bilayer ZnAs2O4 by ML-r²SCAN+rVV10 (remark: this method failed a lab check) → separation energy per unit area 0.35 J/m2
VSi2 on top of β-Ga2O3(100) by ML-r²SCAN with HSE06 band edges (remark: this method failed a lab check) → n-SBH 0.3 eV
monoclinic ZnP2S3O3 [Pm] by ML-DFT-r2SCAN → estimated E_g 3.6 eV
triclinic Ca4CrIrNb2O12 [P-1] by ML-r²SCAN+U (remark: without LO-TO splitting) → maximum zone-center phonon frequency (no LO-TO splitting) 796 cm^-1
rhombohedral Cs2LaSb4O12F [R-3] by ML-r²SCAN+rVV10 → G-modulus 25 GPa
tetragonal Al2GeTe [I-42d], Cd_Al defect by an ML model of the study of a defect (r²SCAN, against HSE06's band edges) (remark: further charges may be stable) → E_form (mid-gap Fermi level, growth conditions favoring the defect) 0.7 eV
rhombohedral Sr6Ti5Cd2Re3O24 [R-3m] by ML-r²SCAN+rVV10 → effective mass (holes) 1.8 mₑ
monoclinic ordered Na1.75Li0.25HfNiO4 [P2/m] by ML-DFT-r2SCAN → effective mass (holes) 4 mₑ
rhombohedral HgGaPS [R3m], V_Hg defect by ML-DD-RSH-CAM (remark: further charges may be stable) → ε(+1/0) − E_v 0.2 eV
monoclinic YBi3Te6 [P21/m] by ML-r²SCAN+rVV10 → effective mass (holes) 0.8 mₑ
Zn0.4375Cd0.5625Se/In0.25Al0.25Ga0.5As on GaAs(001) by ML-HSE06 + spin-orbit coupling (remark: this method failed a lab check) → valence band offset ΔE_v (positive if lower in In0.25Al0.25Ga0.5As) -0.7 eV
monoclinic TaVO4 [P21/c], (001)-oriented surface by ML-DFT-r2SCAN → E_vac − E_VBM 4.9 eV